Pt(SO4)2 in C2/m | ML-r2SCAN+rVV10 | hole DOS mass m_dh 8.4 m_e
tetragonal Mn₂N₅Ti₃ in P4/nmm | ML-r2SCAN | normalized volume derivative of the magnetic moment, (V/M)(dM/dV) 0.83
monoclinic Ga₂O₅Sn₂ in P2₁ | ML-r2SCAN | estimated derivative of the band gap with respect to ln V 3.22 eV
KBaAsO4 in Cmcm | ML-r2SCAN shifted to the HSE06 gap | estimated offset of the absorption onset above the band gap 0.572 eV
tetragonal ordered Al₀.₅Ga₀.₅AgIr₄ in P4/mbm | ML-r2SCAN | θ_CW 142 K
cubic Br₈CaNa₆ in Fm-3m | ML-r2SCAN + SOC | spin splitting Δ_CB 0.0 meV
monoclinic BBaLaO₄ in P2₁/m, T = 300 K | ML-r2SCAN | thermal diffusivity of the lattice 1.00 mm²/s
hexagonal Cu₃Ga₂Y in P6/mmm | ML-r2SCAN | ρλ along the worst axis 13.1 ×10⁻¹⁶ Ω m²
rhombohedral RbS₂Tb in R-3m, T = 300 K | ML-r2SCAN+rVV10 | lattice thermal conductivity along the c axis 2.94 W/mK
LiHo3Ge2O8F2 in C2/c, Te on F's site, in the growth that favours it most | ML-r2SCAN with HSE06 band edges (remark: further charges may be stable) | defect formation energy of the +2 charge state for E_F at the valence band edge -1.82 eV
monoclinic Al₂Se₂Te in C2/m | ML-r2SCAN + SOC | valence-band spin-splitting coefficient α 0.0000 eV Å
trigonal ordered BeTe₀.₈S₀.₂ in P3 | ML-r2SCAN+rVV10 | ρ_calc 4.76 g/cm3